# Estimates from a network trained on simulations (not simulated directly)

We ran ML-r²SCAN on KNaSeO3 in P-3m1 and found that its hole eff. mass is 5 mₑ.
When C$_{17}$H$_{12}$I$_{2}$N$_{2}$O$_{2}$ in C2 is calculated with ML-r²SCAN+rVV10, the hole eff. mass is 7 mₑ.
We ran ML-r²SCAN on Al2PN in R-3m and found that its hole eff. mass is 0.6 mₑ.
When Ba$_{2}$Ta$_{8}$Ni$_{2}$SnO$_{19}$ in C2/c is calculated with ML-r²SCAN, the hole eff. mass is 2.8 mₑ.
When NaLiPbBr$_{4}$ in Imma is calculated with ML-r²SCAN+rVV10, the hole eff. mass is 1.4 mₑ.
We ran ML-r²SCAN on Cs$_{7}$Tm$_{3}$Ti$_{6}$GeO$_{22}$ in R$\bar{3}$ and found that its hole eff. mass is 9 mₑ.
We ran ML-r²SCAN on ZrIrAs in F$\bar{4}$3m and found that its hole eff. mass is 0.5 mₑ.
We ran ML-r²SCAN on AlGaSi4Ag2As4P4 in I-4 and found that its hole eff. mass is 0.5 mₑ.
When KRbCuSi$_{4}$O$_{10}$ in P$\bar{1}$ is calculated with ML-r²SCAN, the hole eff. mass is 23 mₑ.
We ran ML-r²SCAN+rVV10 on K$_{3}$Ba$_{2}$NpSe$_{6}$ in P312 and found that its hole eff. mass is 7 mₑ.
When orthorhombic C₁₆H₁₅AgN₄O₃Mo in F222 is calculated with ML-r²SCAN+rVV10, the hole eff. mass is 7 mₑ.
When SrRuSbO$_{6}$ in P312 is calculated with ML-r²SCAN, the hole eff. mass is 7 mₑ.